Machine-learning estimates, not calculations

crystal; theory; remark; work of separation [J/m²]
P6/mmm ThNi2(10-11) on Pnma TcP3(100); ML-r2SCAN+rVV10; this method failed a lab check: work of separation; 3.21
Im-3m Nb(110) on R-3c LaCuO3(01-12); ML-r2SCAN+rVV10; -; 7.48
full-Heusler Co2FeAl(111)/α-Ti3AlC2(0001); ML-r2SCAN+rVV10; -; 4.59
P63/mmc Tm(0001) on Pm-3m SrMg(110); ML-r2SCAN+rVV10; -; 1.64